Machine-learning estimates, not calculations

At the ML-estimated r²SCAN+rVV10 level, cubic AuZn(111) on top of hexagonal GaN(11-20) (remark: this method failed a lab check: work of separation) shows a work of separation of 1.96 J/m2.
According to ML-estimated r²SCAN+rVV10, cubic ZrN(100) on top of tetragonal ZrGeO4(001) (remark: this method failed a lab check: work of separation) has a work of separation of 2.01 J/m2.
At the ML-estimated r²SCAN+rVV10 level, TiAl-terminated Ti3AlC(001) covered by Au(111) (remark: this method has passed no lab check, and failed one on pairs that react) shows a work of separation of 3.02 J/m2.
According to ML-estimated r²SCAN+rVV10, hexagonal NbAu2(10-10) on top of orthorhombic Cs2S3(110) (remark: this method failed a lab check: work of separation) has a work of separation of 1.22 J/m2.
At the ML-estimated r²SCAN+rVV10 level, K(110) on C(110) (diamond structure) (remark: this method failed its lab check) shows a work of separation of 1.35 J/m2.
At the ML-estimated r²SCAN+rVV10 level, orthorhombic CuTe(001) on top of tetragonal Co2B(101) shows a work of separation of 1.23 J/m2.
According to ML-estimated r²SCAN+rVV10, hexagonal LiPd(0001) on top of orthorhombic Y3GaO6(110) (remark: this method failed a lab check: work of separation) has a work of separation of 1.3 J/m2.
According to ML-estimated r²SCAN+rVV10, cubic MgAu(100) on top of tetragonal NbAs(001) has a work of separation of 3.15 J/m2.